crystal, symmetry, method, bulk modulus [GPa]
Al3MgSc5, "P63/mcm, No. 193", ML-r²SCAN, 72
Os6Rh2TaTc, "C2, No. 5", ML-r²SCAN, 355